Surrogate-model predictions

cubic Fe₃Si(110) on a cubic HfW₂(100) substrate was studied in estimated r2SCAN+rVV10, where its work of separation equals 4.34 J/m².